compound; symmetry; case; theory; result
tetragonal SrCd3Cu8Ge4Te3Se13; P-4m2, no. 115; evaluated at temperature T = 300 K; ML-DFT-r2SCAN; lattice thermal conductivity κ_pure of isotopically pure material 1.45 W/m-K
SrCuP; P-1; -; ML-DFT-r2SCAN; lattice contribution to the thermal conductivity at room temperature (directional average, single isotope per element, r2SCAN + BTE) 3.8 W/m-K
monoclinic CuSbBO5; C2/c, no. 15; evaluated at temperature T = 300 K; ML-DFT-r2SCAN; lattice thermal conductivity κ_pure of isotopically pure material 10.5 W/m-K
rhombohedral ZnScGaO4; R3m, no. 160; -; ML-DFT-r2SCAN; lattice contribution to the thermal conductivity at room temperature (directional average, single isotope per element, r2SCAN + BTE) 16.2 W/m-K
hexagonal Sm3WO6(NdO3); P63, no. 173; evaluated at temperature T = 300 K; ML-DFT-r2SCAN; lattice thermal conductivity κ_pure of isotopically pure material 2.81 W/m-K
monoclinic Ni2InSbO6; P21/c, no. 14; -; ML-DFT-r2SCAN; lattice contribution to the thermal conductivity at room temperature (directional average, single isotope per element, r2SCAN + BTE) 6.0 W/m-K
orthorhombic ZnAlSbTe; Pca21, no. 29; evaluated at temperature T = 300 K; ML-r²SCAN+rVV10; lattice thermal conductivity κ_pure of isotopically pure material 12.1 W/m-K
monoclinic AlInSiCN2; P21, no. 4; -; ML-DFT-r2SCAN; lattice contribution to the thermal conductivity at room temperature (directional average, single isotope per element, r2SCAN + BTE) 65 W/m-K
monoclinic Gd(CN2)Cl; P21/m, no. 11; evaluated at temperature T = 300 K; ML-DFT-r2SCAN; lattice thermal conductivity κ_pure of isotopically pure material 4.1 W/m-K
tetragonal MgAgAs; I-4c2, no. 120; temperature: 300; ML-r²SCAN+rVV10; lattice contribution to the thermal conductivity at room temperature (directional average, single isotope per element, r2SCAN + BTE) 0.77 W/m-K
monoclinic BaCa2NbGaO7; C2/m, no. 12; evaluated at temperature T = 300 K; ML-DFT-r2SCAN; lattice thermal conductivity κ_pure of isotopically pure material 2.84 W/m-K
CuFeRh2O5; Cmc21; -; ML-DFT-r2SCAN; lattice contribution to the thermal conductivity at room temperature (directional average, single isotope per element, r2SCAN + BTE) 11.8 W/m-K
triclinic Ba3Zn2O5; P-1, no. 2; evaluated at temperature T = 300 K; ML-DFT-r2SCAN; lattice thermal conductivity κ_pure of isotopically pure material 1.52 W/m-K
monoclinic La2FeSn2O3NTe; Pm, no. 6; temperature: 300; ML-DFT-r2SCAN; lattice contribution to the thermal conductivity at room temperature (directional average, single isotope per element, r2SCAN + BTE) 2.97 W/m-K
tetragonal CoZrPO6; P42nm, no. 102; evaluated at temperature T = 300 K; ML-r²SCAN+U; lattice thermal conductivity κ_pure of isotopically pure material 6.3 W/m-K
monoclinic Ca2NiWO6; P21/c, no. 14; evaluated at temperature T = 300 K; ML-r²SCAN+U; lattice thermal conductivity κ_pure of isotopically pure material 5.4 W/m-K